ML estimates for known or invented materials (not calculations).

OsHfZn$_{4}$ (C2/m, No. 12) by ML-r2SCAN => cell volume per atom 14.9 Å^3/atom
K$_{3}$CeSb$_{2}$Te$_{6}$ (C2/m, No. 12) by ML-r2SCAN+rVV10 => cell volume per atom 36.2 Å^3/atom
Sn$_{2}$Zn$_{4}$InGa$_{3}$ (P-4m2, No. 115) by ML-r2SCAN => cell volume per atom 20.3 Å^3/atom
Ca$_{3}$Y$_{2}$Hf$_{11}$N$_{14}$ (Amm2, No. 38) by ML-LDA => cell volume per atom 12.3 Å^3/atom
Hf$_{4}$Ti$_{3}$Cu$_{3}$Bi$_{5}$ (Cm, No. 8) by ML-r2SCAN => cell volume per atom 21.2 Å^3/atom
NiS$_{2}$O$_{7}$ (P2$_{1}$, No. 4) by ML-r2SCAN+U+rVV10 => cell volume per atom 12.4 Å^3/atom
La$_{7}$MnGa$_{2}$Ni$_{17}$ (C2/m, No. 12) by ML-r2SCAN => cell volume per atom 16.6 Å^3/atom
MnCoIrAl (P4/nmm) by ML-r2SCAN => cell volume per atom 12.7 Å^3/atom
Sc3Sn3IrRu2 (Cm) by ML-r2SCAN => cell volume per atom 19.3 Å^3/atom
BaAl$_{12}$O$_{19}$ (P6$_{3}$/mmc, No. 194) by ML-r2SCAN => cell volume per atom 9.61 Å^3/atom
CuGaSnS$_{4}$ (Imma, No. 74) by ML-r2SCAN+rVV10 => cell volume per atom 19.1 Å^3/atom
CaSc$_{4}$AlSb$_{2}$ (P-62m, No. 189) by ML-r2SCAN+rVV10 => cell volume per atom 24.3 Å^3/atom
SrCaZn$_{2}$Cd$_{2}$As$_{4}$O$_{16}$ (P-1, No. 2) by ML-r2SCAN+U => cell volume per atom 13.0 Å^3/atom
Ti$_{2}$ZnBi (Pmc2$_{1}$, No. 26) by ML-r2SCAN => cell volume per atom 19.2 Å^3/atom
BiInS3 (C2/m) by ML-r2SCAN+rVV10 => cell volume per atom 24.5 Å^3/atom
Y$_{5}$O$_{3}$N$_{3}$ (Cc, No. 9) by ML-r2SCAN => cell volume per atom 15.0 Å^3/atom
CaY$_{4}$Ga$_{5}$ (P4/mmm, No. 123) by ML-r2SCAN => cell volume per atom 23.0 Å^3/atom
Ca$_{3}$Ir$_{3}$Zn$_{8}$ (Immm, No. 71) by ML-r2SCAN => cell volume per atom 17.9 Å^3/atom
BiLuGe$_{2}$ (R-3m, No. 166) by ML-r2SCAN => cell volume per atom 25.6 Å^3/atom
BaCa2Ag4 (Immm) by ML-r2SCAN => cell volume per atom 27.7 Å^3/atom
C$_{16}$H$_{18}$CdN$_{12}$O$_{2}$S$_{2}$ (P-1, No. 2) by ML-r2SCAN+rVV10 => cell volume per atom 10.5 Å^3/atom
SrLa2H7 (Cmmm) by ML-r2SCAN => cell volume per atom 13.7 Å^3/atom
CaMn4P2 (P42/mnm) by ML-r2SCAN => cell volume per atom 15.5 Å^3/atom
Ga$_{4}$P$_{3}$ (R-3m, No. 166) by ML-r2SCAN+rVV10 => cell volume per atom 19.2 Å^3/atom